ML estimates:

According to ML-r2SCAN, tetragonal V₂Fe₂Co₂GeIr (P4̄m2, no. 115) has a rigidity modulus of 84 GPa.
According to ML-RPBE, the (0001) face of hexagonal Mg₂Pt₁₂As₇ (P6̄, no. 174) has a CH₃ adsorption energy using the revised PBE functional of Hammer, Hansen and Nørskov of 0.66 eV.